Predictions of a model fitted to DFT for real and hypothetical materials (not calculations)

[ML-HSE] Cl4 I2 Rb2 Ti1 [P2, No. 3]: estimated band gap = 2.11 eV
[ML-r2SCAN+rVV10] Zr4AlC2 [Cmcm], (130) surface: γ_surf = 2.02 J/m^2
[ML-r2SCAN+rVV10] Mg5Se3S2 [P-1], (1-21) surface, from the bulk band edges: valence band maximum below the vacuum level = 5.46 eV
[ML-r2SCAN+rVV10] In (101)/Pb-ended PbTiO3 (100) stack (remark: this method failed a lab check): work of separation W_sep = 0.52 J/m^2
[ML-r2SCAN with HSE06 band edges] Pt3Si on N-terminated diamond(111) (remark: this method failed a lab check): n-type SBH = 1.19 eV
[ML-r²SCAN] O6 Ra2 S1 Zn1 [Fm-3m, No. 225]: electron effective mass m* = 0.272 m₀
[ML-r²SCAN] Al3 N3 V4 Zr2 [C2/c, No. 15]: bulk modulus = 171 GPa
[ML-r2SCAN+rVV10 with HSE06 band edges] P63/m Si3N4(11-20) on Fm-3m BaF2(111): barrier height for holes going from Si3N4 to BaF2 = 3.38 eV
[ML-HSE] HoSF [P4/nmm], F vacancy (remark: further charges may be stable; 4f levels left out): ε(+1/0) − Ev = 2.21 eV
[ML-r²SCAN] As1 Te5 Zr4 [C2/m, No. 12]: modulus of rigidity = 35.2 GPa
[ML-DD-RSH-CAM] Mo2 S3 Se1 [Pm, No. 6], Nb_Mo defect (remark: further charges may be stable): ε(0/−1) − Ev = 0.07 eV
[ML-r²SCAN] Al2 Li2 O16 Te1 W3 [P2, No. 3] (remark: without LO-TO splitting): highest optical phonon frequency at Γ = 932 1/cm